Neural-network predictions for materials that may not exist (not first-principles results):

## SnCdSi2N4 [Pc], temperature: 300
ML-DFT (r2SCAN) results
κL (avg., isotopically pure, 300 K, r2SCAN-BTE): 12.7 W/m·K

## NaAlZn3P2S2O8 [P63/mmc], temperature: 300
ML-DFT (r2SCAN) results
κL (avg., isotopically pure, 300 K, r2SCAN-BTE): 3.8 W/m·K

## Mg2TeO [P3], temperature: 300
ML-r²SCAN+rVV10 results
κL (avg., isotopically pure, 300 K, r2SCAN-BTE): 4.1 W/m·K

## Cs2AgNbS4 [Fddd], at 300 K
ML-r²SCAN+rVV10 results
phonon thermal conductivity of the isotopically pure crystal: 0.50 W/m·K

## CaNaSbO6 [P312], at 300 K
ML-DFT (r2SCAN) results
phonon thermal conductivity of the isotopically pure crystal: 6.1 W/m·K

## Cs2Mg3SnN4 [R3]
ML-DFT (r2SCAN) results
κL (avg., isotopically pure, 300 K, r2SCAN-BTE): 5.0 W/m·K

## Cs2TlMg2F7 [P3m1], absolute temperature 300 K
ML-r²SCAN+rVV10 results
phonon thermal conductivity of the isotopically pure crystal: 1.40 W/m·K

## Ba2AgP [Fm-3m], temperature: 300
ML-DFT (r2SCAN) results
κL (avg., isotopically pure, 300 K, r2SCAN-BTE): 1.07 W/m·K

## Si5Ge2Rh3Se3S6 [Pca21]
ML-r²SCAN+rVV10 results
κL (avg., isotopically pure, 300 K, r2SCAN-BTE): 9.8 W/m·K

## BaNi(SeO3)2 [C2/c], absolute temperature 300 K
ML-r²SCAN+U results
phonon thermal conductivity of the isotopically pure crystal: 1.28 W/m·K

## Al2HfS5 [P63mc], temperature: 300
ML-r²SCAN+rVV10 results
κL (avg., isotopically pure, 300 K, r2SCAN-BTE): 8.1 W/m·K

## Al2SiO5 [P-1], at 300 K
ML-DFT (r2SCAN) results
phonon thermal conductivity of the isotopically pure crystal: 24.3 W/m·K

## RbNa2CrH6 [Cmm2], at 300 K
ML-DFT (r2SCAN) results
phonon thermal conductivity of the isotopically pure crystal: 2.60 W/m·K

## NiNd2TeO6 [C2/c], absolute temperature 300 K
ML-r²SCAN+U results
phonon thermal conductivity of the isotopically pure crystal: 3.12 W/m·K

## C6H10S [C2/c]
ML-DFT (r2SCAN) results
κL (avg., isotopically pure, 300 K, r2SCAN-BTE): 1.74 W/m·K

## Rb6Pb3F14 [P63], absolute temperature 300 K
ML-r²SCAN+U results
phonon thermal conductivity of the isotopically pure crystal: 0.46 W/m·K

## RuMo2I4 [P-1], temperature: 300
ML-r²SCAN+rVV10 results
κL (avg., isotopically pure, 300 K, r2SCAN-BTE): 1.61 W/m·K

## La6Zn18Ga2S29 [Pbam], absolute temperature 300 K
ML-DFT (r2SCAN) results
phonon thermal conductivity of the isotopically pure crystal: 1.66 W/m·K

## Ca3VAsO8 [R-3m], absolute temperature 300 K
ML-DFT (r2SCAN) results
phonon thermal conductivity of the isotopically pure crystal: 1.92 W/m·K

## LiZnAs [F-43m], absolute temperature 300 K
ML-DFT (r2SCAN) results
phonon thermal conductivity of the isotopically pure crystal: 7.7 W/m·K

## LiBaInS3 [Imm2], absolute temperature 300 K
ML-r²SCAN+rVV10 results
phonon thermal conductivity of the isotopically pure crystal: 2.15 W/m·K

## Ca2Ge(AsO4)2·2H2O [P-1], absolute temperature 300 K
ML-r²SCAN+U results
phonon thermal conductivity of the isotopically pure crystal: 3.6 W/m·K

## InSnTe3 [P-31m]
ML-r²SCAN+rVV10 results
κL (avg., isotopically pure, 300 K, r2SCAN-BTE): 1.35 W/m·K

## RbAg2As [Pmmn], temperature: 300
ML-DFT (r2SCAN) results
κL (avg., isotopically pure, 300 K, r2SCAN-BTE): 0.95 W/m·K